Formula, Symmetry, System, Method, Remark, Result
4H-SiC channel with an amorphous Zr0.7Sm0.3O1.85 dielectric, -, -, ML-r2SCAN with hybrid band edges, a learned potential made the glass; this method failed a lab check; 4f levels left out, conduction-band offset (Zr0.7Sm0.3O1.85 minus 4H-SiC) 0.25 eV
Fr2KPuBr6, P21, -, ML-hybrid DFT (HSE06), -, estimated band-gap energy 3.58 eV
SiAs9, C2/m, C_As, ML-hybrid DFT (HSE06), further charges may be stable, acceptor ionization energy (0/−) 0.32 eV
In0.8125Ga0.1875As0.375P0.625–In0.625Ga0.375As0.625Sb0.375 heterointerface on a (001) InP substrate, -, -, ML-HSE06 with spin–orbit coupling, this method failed a lab check, conduction-band offset (In0.625Ga0.375As0.625Sb0.375 minus In0.8125Ga0.1875As0.375P0.625) -0.05 eV
melt-quenched amorphous Sn0.61Nb0.24Zr0.15O2.12, -, -, ML-r2SCAN with HSE06's shift, a learned potential made the glass; this method failed a lab check, estimated optical band gap (Tauc) 3.61 eV
melt-quenched amorphous Ga0.05Sb0.04Se0.39S0.52, -, -, ML-r2SCAN+D3, a learned potential made the glass, formation energy 0.01 eV/atom
ScIn2, Cmmm, -, ML-DFT (r2SCAN), -, E_form -0.46 eV/atom
V9Cr3B8, P2/m, -, ML-DFT (r2SCAN), -, bulk modulus 276 GPa
CoMnTeO6, P-31c, -, ML-DFT (r2SCAN), without LO-TO splitting, top zone-centre optical mode 699 cm⁻¹
LaMgIn3F10, Fm-3m, -, ML-DFT (r2SCAN), -, hole effective mass m_p* 5.1 mₑ
BaAl4Te7, Pmn21, -, ML-r2SCAN+rVV10, -, electron effective mass 0.51 mₑ
melt-quenched amorphous Sr0.39Si0.33Ti0.28O1.61, -, -, ML-DFT (r2SCAN), a learned potential made the glass, formation energy -3.19 eV/atom
Au(001) on LaAlO3(10−14) (rhombohedral perovskite structure), -, -, ML-r2SCAN+rVV10, this method failed a lab check, interfacial work of separation 0.93 J/m^2
scandium–Hg0.0625Mg0.9375S heterointerface on a (001) Hg0.3125Mg0.6875S substrate, -, -, ML-HSE06 with spin–orbit coupling, this method failed a lab check, conduction-band offset (Hg0.0625Mg0.9375S minus Sc) -0.16 eV
RaCr2SnO6, R3, -, ML-r2SCAN+U, -, hole effective mass m_p* 7.7 mₑ
calcium sulfate (010) on CZTS(100), -, -, ML-r2SCAN+rVV10 with HSE06 band edges, -, valence-band offset (CaSO4 minus Cu2ZnSnS4) -2.44 eV
melt-quenched amorphous Ge0.07Te0.18Se0.75, -, -, ML-r2SCAN with HSE06's shift, a learned potential made the glass; this method failed a lab check, estimated optical band gap (Tauc) 1.13 eV
CsSrAsO3, P21/c, -, ML-hybrid DFT (HSE06), -, E_form -2.04 eV/atom
RhPtAuIn, F-43m, -, ML-DFT (r2SCAN), -, ω_p 5.17 eV
"Al3Ba/amorphous zirconia interface, interfacial oxygen 4.5 nm⁻²", -, -, ML-DFT (r2SCAN), a learned potential made the glass, unrelaxed work of adhesion 2.62 J/m^2
YIn2(BO3)3, P-3c1, (0001)-oriented surface, ML-DFT (r2SCAN), -, E_vac − E_VBM 6.16 eV
Hf(O2)(SO4), Pnma, -, ML-DFT (r2SCAN), -, hole effective mass m_p* 3.3 mₑ
BiNi2InO6, R3, -, ML-r2SCAN+U, -, shear modulus G 73 GPa
Ti(0001) on HfN(001) (rock salt structure), -, -, ML-r2SCAN+rVV10, this method failed a lab check, interfacial work of separation 3.49 J/m^2
"P63mc CdSe(11-20) on I4/mmm CaO2(001), fit 2", -, -, ML-r2SCAN+rVV10 with HSE06 band edges, -, valence-band offset (CdSe minus CaO2) 0.62 eV
BaLaRh2Zn4, Amm2, -, ML-DFT (r2SCAN), -, shear modulus G 21.4 GPa
HfTa(PO4)3, R3c, -, ML-DFT (r2SCAN), -, shear modulus G 43.0 GPa
CaCd2AuSe3O11, P-1, O_i, "an ML model of the study of a defect (r2SCAN, against HSE06's band edges)", further charges may be stable, defect formation energy at mid-gap under the most favorable growth conditions 1.62 eV
In0.5Ga0.5P/In0.5625Ga0.4375As0.3125P0.6875 on GaAs(001), -, -, ML-HSE06 with spin–orbit coupling, this method failed a lab check, valence-band offset (In0.5Ga0.5P minus In0.5625Ga0.4375As0.3125P0.6875) -0.27 eV
Na2LiB5P2O14, P21/m, -, ML-DFT (r2SCAN), -, electron effective mass 0.64 mₑ
melt-quenched amorphous Si0.27As0.41S0.32, -, -, ML-r2SCAN+rVV10, a learned potential made the glass, formation energy -0.22 eV/atom
melt-quenched amorphous Ge0.01As0.32Te0.51Se0.06S0.1, -, -, an ML model of a learned potential, -, density 5.04 g/cc